Machine-learning estimates, not calculations

Q: What does ML-estimated HSE06 give for the C_O-Na_Al pair in alpha-Al2O3?
A: The binding energy (positive if they attract) (C_O(+3) + Na_Al(-2) → C_O–Na_Al(+1)) is 3.76 eV.

Task: estimate the ML-estimated HSE06 result for the Ag_C-Al_Si complex in 4H-SiC.
Answer: binding energy (positive if they attract) (Ag_C(-1) + Al_Si(-1) → Ag_C–Al_Si(-2)) -0.01 eV

Task: estimate the ML-estimated HSE06 result for the C interstitial as a nearest neighbour of substitutional Li on the Ga site in zinc-blende GaAs.
Answer: binding energy of the pair in charge state -2 0.6 eV

Q: What does ML-estimated HSE06 give for Fe on Ga's site next to Re on Ga's site in wurtzite GaN?
A: The binding energy of the +3 complex is 0.03 eV.

Q: What does surrogate HSE06 give for the Sc_Hf-Na_i complex in polar orthorhombic HfO2?
A: The charge-neutral pair binding energy is 5.44 eV.

Q: What does estimated HSE06 give for Ag at a Si site paired with a Sn_Si substitution in alpha-quartz SiO2 in P3221?
A: The binding energy (positive if they attract) (between neutral defects) is 0.48 eV.

Q: What does surrogate HSE06 give for one Na atom in place of a host Al atom next to As at a site normally held by Al in wurtzite AlN?
A: The complex binding energy, As_Al(+2) + Na_Al(0) → As_Al–Na_Al(+2) is 0.72 eV.